Values estimated by a neural network.

* ML PtSe<sub>2</sub>/NbSe<sub>2</sub> interface: ML-r2SCAN+rVV10 with HSE06 band edges (remark: this method failed a lab check) n-SBH 1.3 eV
* ML ZrS<sub>2</sub>/Sn(101) interface: ML-r2SCAN+rVV10 with HSE06 band edges (remark: this method failed a lab check) n-SBH 0.3 eV
* ML ZrNCl/Sn(100) interface: ML-r2SCAN+rVV10 with HSE06 band edges (remark: this method failed a lab check) n-SBH 0.2 eV
* ML WSe<sub>2</sub>/HfSiS interface: ML-r2SCAN+rVV10 with HSE06 band edges (remark: this method failed a lab check) n-SBH 1.3 eV
* ML phosphorene/Sb(0001) interface: ML-r2SCAN+rVV10 with HSE06 band edges (remark: this method failed a lab check) n-SBH 0.5 eV
* ML WSe<sub>2</sub>/Ni(111) interface: ML-r2SCAN+rVV10 with HSE06 band edges (remark: this method failed a lab check) n-SBH 0.8 eV
* ML MoTe<sub>2</sub>/Bi(0001) interface: ML-r2SCAN+rVV10 with HSE06 band edges (remark: this method failed a lab check) n-SBH 0.3 eV
* ML MoSe<sub>2</sub>/CoSi<sub>2</sub>(110) interface: ML-r2SCAN+rVV10 with HSE06 band edges (remark: this method failed a lab check) n-SBH 0.7 eV
* ML MoSi<sub>2</sub>N<sub>4</sub>/Sb(01-12) interface: ML-r2SCAN+rVV10 with HSE06 band edges (remark: this method failed a lab check) n-SBH 0.5 eV
* ML WSi<sub>2</sub>N<sub>4</sub>/IrTe<sub>2</sub> interface: ML-r2SCAN+rVV10 with HSE06 band edges (remark: this method failed a lab check) n-SBH 2.0 eV
* ML PtSe<sub>2</sub>/1T-TaSe<sub>2</sub> interface: ML-r2SCAN+rVV10 with HSE06 band edges (remark: this method failed a lab check) n-SBH 0.9 eV
* monolayer InSe on TiTe2: ML-r2SCAN+rVV10 with HSE06 band edges (remark: this method failed a lab check) n-SBH 0.9 eV
* monolayer ZrNCl on TiC(100): ML-r2SCAN+rVV10 with HSE06 band edges (remark: this method failed a lab check) n-SBH 0.2 eV
* monolayer α-In2Se3 (octahedral In down) on VSe2: ML-r2SCAN+rVV10 with HSE06 band edges (remark: this method failed a lab check) n-SBH 0.0 eV
* ML SnS<sub>2</sub>/Al(110) interface: ML-r2SCAN+rVV10 with HSE06 band edges (remark: this method failed a lab check) n-SBH 0.9 eV
* ML ZrSe<sub>3</sub>/NbS<sub>2</sub> interface: ML-r2SCAN+rVV10 with HSE06 band edges (remark: this method failed a lab check) n-SBH 1.1 eV